Machine-learning estimates, not calculations

1. theta-Al2O3 in C2/m, C on O's site next to interstitial Cr: ML-HSE06 (remark: shallow levels aren't counted) transition level below conduction band (+2/+1) 4.23 eV
2. beta-Ga₂O₃, La–Zr complex (La_Ga–Zr_Ga): surrogate HSE06 (remark: shallow levels aren't counted) transition level below conduction band (+2/+1) 3.86 eV
3. wurtzite ZnO in P6₃mc, No. 186, C–Mg complex (C_O–Mg_Zn): ML-estimated HSE06 (remark: shallow levels aren't counted) transition level below conduction band (+2/+1) 1.67 eV
4. HfZrO4 in Pc, F on O's site next to Si on O's site, an ordered alloy: estimated HSE06 (remark: shallow levels aren't counted) transition level below conduction band (+1/-1) 2.34 eV
5. w-AlN, Fe–Sn complex (Fe_Al–Sn_Al): ML-HSE06 (remark: shallow levels aren't counted) transition level below conduction band (0/-2) 0.7 eV
6. wurtzite BeO in P63mc, F on O's site next to P on O's site: estimated HSE06 (remark: shallow levels aren't counted) transition level below conduction band (+4/+3) 8.93 eV
7. alpha-quartz SiO₂, B–Cu complex (B_Si–Cuᵢ): estimated HSE06 (remark: shallow levels aren't counted) transition level below conduction band (0/-2) 0.92 eV
8. m-HfO₂, Ta–Cu complex (Ta_Hf–Cuᵢ): ML-predicted HSE06 (remark: shallow levels aren't counted) transition level below conduction band (-1/-2) 0.26 eV
9. monoclinic ZrO₂ in P2₁/c, No. 14, Ba–Hf complex (Ba_Zr–Hf_Zr): ML-predicted HSE06 (remark: shallow levels aren't counted) transition level below conduction band (0/-2) 3.62 eV
10. Ge-I, C–Cu complex (Cᵢ–Cuᵢ): ML-predicted HSE06 (remark: shallow levels aren't counted) transition level below conduction band (+1/0) 0.43 eV
11. cubic Y₂O₃ in Ia3̄, No. 206, In–P complex (In_Y–P_O): estimated HSE06 (remark: shallow levels aren't counted) transition level below conduction band (-1/-2) 0.08 eV
12. rutile GeO2 in P42/mnm, Sc on Ge's site next to interstitial Ge: ML-predicted HSE06 (remark: shallow levels aren't counted) transition level below conduction band (+3/+1) 0.8 eV
13. 2H-WSe2 in P63/mmc, P on Se's site next to Zr on W's site: ML-predicted HSE06 (remark: shallow levels aren't counted) transition level below conduction band (0/-1) 1.13 eV
14. Si-I, Be–Fe complex (Beᵢ–Feᵢ): surrogate HSE06 (remark: shallow levels aren't counted) transition level below conduction band (+2/+1) 1.12 eV
15. 4H-SiC, Be–Li complex (Be_Si–Liᵢ): surrogate HSE06 (remark: shallow levels aren't counted) transition level below conduction band (0/-1) 2.65 eV
16. rutile TiO₂, Cl–Zn complex (Cl_O–Zn_Ti): ML-estimated HSE06 (remark: shallow levels aren't counted) transition level below conduction band (+3/+1) 2.81 eV
17. zinc blende ZnTe, As–P complex (As_Te–P_Te): ML-predicted HSE06 (remark: shallow levels aren't counted) transition level below conduction band (0/-2) 1.79 eV
18. zinc blende GaAs, Hf–vacancy complex (Hf_Ga–V_Ga): estimated HSE06 (remark: shallow levels aren't counted) transition level below conduction band (-1/-2) 0.9 eV
19. bixbyite In₂O₃ in Ia3̄, No. 206, Mo–Sb complex (Mo_In–Sb_In): ML-HSE06 (remark: shallow levels aren't counted) transition level below conduction band (+4/+3) 0.93 eV
20. 2H-WS2 in P63/mmc, Be on W's site next to Mo on W's site: surrogate HSE06 (remark: shallow levels aren't counted) transition level below conduction band (-2/-3) 0.4 eV
21. beta-Si₃N₄, Ge–La complex (Ge_Si–La_Si): ML-HSE06 (remark: shallow levels aren't counted) transition level below conduction band (-1/-4) 0.22 eV
22. InGaZnO₄ in P2/m, No. 10, Ga–W complex (Ga_Zn–W_Zn), long-range-ordered alloy: estimated HSE06 (remark: shallow levels aren't counted) transition level below conduction band (+2/+1) 0.12 eV
23. zircon-type HfSiO₄, Fe–Re complex (Fe_Si–Re_Hf): ML-predicted HSE06 (remark: shallow levels aren't counted) transition level below conduction band (0/-1) 3.2 eV